Estimates for ideal, clean interfaces

orthorhombic Ba2PdF6 (100) with a TaN (11-20) [P-62m] overlayer | ML-r2SCAN+rVV10 (remark: this method failed a lab check: work of separation) | work of separation 1.05 J/m²
chalcopyrite CuInTe2 (110) with a hexagonal Ti (0001) overlayer | ML-r2SCAN+rVV10 (remark: this method failed a lab check: work of separation) | work of separation 2.3 J/m²
orthorhombic La3TaO7 (110) with a rhombohedral TlErS2 (0001) overlayer | ML-r2SCAN+rVV10 | work of separation 0.57 J/m²
tetragonal MgSiAs2 (001) with a cubic LuS (100) overlayer | ML-r2SCAN+rVV10 (remark: this method failed a lab check: work of separation) | work of separation 1.14 J/m²
Fm-3m Fe3Al(100) on I4/mcm V5Si3(100) | ML-r2SCAN+rVV10 | work of separation 4.95 J/m²
In (101) deposited on WC-terminated ζ-Fe2N-structured W2C (110) | ML-r2SCAN+rVV10 (remark: this method has passed no lab check, and failed one on pairs that react) | work of separation 2.44 J/m²
Fe (110) deposited on C (110) (diamond type) | ML-r2SCAN+rVV10 (remark: this method failed its lab check) | work of separation 5.06 J/m²
orthorhombic SiSe2 (110) with a TaN (10-10) [P-6m2] overlayer | ML-r2SCAN+rVV10 (remark: this method failed a lab check: work of separation) | work of separation 0.27 J/m²
cuprite Cu2O (111) with a trigonal TiSe2 (0001) overlayer | ML-r2SCAN+rVV10 (remark: this method failed a lab check: work of separation) | work of separation 0.76 J/m²
P63/mmc ScAl3C3(0001) on P63mc GaN(0001)A | ML-r2SCAN+rVV10 | work of separation 3.71 J/m²
tetragonal BaO2 (001) with a monoclinic ZnAs2 (100) overlayer | ML-r2SCAN+rVV10 | work of separation 1.08 J/m²
cubic ZnSe (110) with a cubic Na2S (111) overlayer | ML-r2SCAN+rVV10 | work of separation 0.3 J/m²
R-3 BaSnF6(10-10) on Fm-3m LaN(100) | ML-r2SCAN+rVV10 | work of separation 1.06 J/m²
orthorhombic Rh2O3 (100) with an orthorhombic AlInN2 (010) [wurtzite (10-10)] overlayer | ML-r2SCAN+rVV10 | work of separation 1.93 J/m²
tetragonal AlInAs2 (001) [zincblende (100)] with a β-Mo2N (100) overlayer | ML-r2SCAN+rVV10 (remark: this method failed a lab check: work of separation) | work of separation 1.66 J/m²
B2 ErMg (111) with a tetragonal Ir3Si (101) overlayer | ML-r2SCAN+rVV10 | work of separation 4.4 J/m²
spinel MgSc2S4 (110) with a bcc W (110) overlayer | ML-r2SCAN+rVV10 (remark: this method failed a lab check: work of separation) | work of separation 1.67 J/m²
Pm-3m Ti3AlC(110) on Fm-3m PbSe(100) | ML-r2SCAN+rVV10 (remark: this method failed a lab check: work of separation) | work of separation 2.85 J/m²
orthorhombic InGaN2 (100) [wurtzite (11-20)] with a fcc Pb (111) overlayer | ML-r2SCAN+rVV10 (remark: this method failed a lab check: work of separation) | work of separation 1.35 J/m²
Cmcm ScSi(001) on I-42d CaGeN2(001) | ML-r2SCAN+rVV10 (remark: this method failed a lab check: work of separation) | work of separation 2.28 J/m²
hexagonal Sr (10-10) with a fcc Ag (100) overlayer | ML-r2SCAN+rVV10 | work of separation 1.54 J/m²
tetragonal Nb5Si3 (110) with an orthorhombic NbB (010) overlayer | ML-r2SCAN+rVV10 | work of separation 4.29 J/m²
marcasite-type NiSb2 (010) with a C15 YPt2 (110) overlayer | ML-r2SCAN+rVV10 | work of separation 2.21 J/m²
orthorhombic Nb2C (201) with a B2 TiTc (100) overlayer | ML-r2SCAN+rVV10 | work of separation 5.95 J/m²
orthorhombic antiperovskite Sr3SiO (010) with a SiO2 (110) [I-42d] overlayer | ML-r2SCAN+rVV10 | work of separation 2.89 J/m²
orthorhombic TiSi (001) with a rhombohedral Zr3O (11-23) overlayer | ML-r2SCAN+rVV10 | work of separation 3.46 J/m²
cubic LuNiSb (110) with a fcc Cu (110) overlayer | ML-r2SCAN+rVV10 (remark: this method failed a lab check: work of separation) | work of separation 2.74 J/m²
trigonal CaMg2As2 (10-11) with a hexagonal Pt2Ge (10-10) overlayer | ML-r2SCAN+rVV10 (remark: this method failed a lab check: work of separation) | work of separation 1.72 J/m²
hexagonal V2AlC (0001) with a tetragonal Sn (100) overlayer | ML-r2SCAN+rVV10 | work of separation 3.27 J/m²
rock-salt LiI (110) with a CaFe2O4-type SrY2O4 (100) overlayer | ML-r2SCAN+rVV10 | work of separation 0.5 J/m²
P42/mnm V8N(110) on F-43m VFeSb(110) | ML-r2SCAN+rVV10 (remark: this method failed a lab check: work of separation) | work of separation 3.73 J/m²
monoclinic Al2O3 (100) with a cubic ScF3 (110) overlayer | ML-r2SCAN+rVV10 | work of separation 0.88 J/m²